Estimates for ideal, clean interfaces

| compound | theory | remark | work of interfacial separation [J m⁻²] |
|---|---|---|---|
| cubic NaBr (110)/cubic ZnGa2O4 (110) stack | surrogate r2SCAN+rVV10 | - | 0.67 |
| hexagonal MoP (10-10)/marcasite-type NiSb2 (010) stack | surrogate r2SCAN+rVV10 | - | 1.21 |
| P-3m1 PtSe2(0001) on P63/mmc Hf(10-10) | surrogate r2SCAN+rVV10 | - | 2.39 |
| body-centered cubic Li (100)/tetragonal Ta5Si3 (110) stack | surrogate r2SCAN+rVV10 | - | 2.42 |
| orthorhombic HfSi (210)/orthorhombic MoGe2 (101) stack | surrogate r2SCAN+rVV10 | - | 2.85 |
| rutile-type IrO2 (100)/tetragonal PdHg (101) stack | surrogate r2SCAN+rVV10 | - | 1.44 |
| trigonal Ti6O (10-10)/trigonal HfTe2 (0001) stack | surrogate r2SCAN+rVV10 | - | 1.89 |
| Fm-3m ZrB12(110) on Pnma Ru2Si(010) | surrogate r2SCAN+rVV10 | - | 4.44 |
| R-3m PtCoO2(0001) on Fd-3m PrMg2(111) | surrogate r2SCAN+rVV10 | - | 5.35 |
| I4/mmm Pt2Si(101) on P42/mnm SnO2(110) | surrogate r2SCAN+rVV10 | this method failed a lab check: work of separation | 1.48 |
| cubic MgPd (110)/hexagonal Ta2GaC (0001) stack | surrogate r2SCAN+rVV10 | - | 3.49 |
| face-centered cubic Al (110)/orthorhombic LaLuO3 (100) stack | surrogate r2SCAN+rVV10 | this method failed a lab check: work of separation | 1.67 |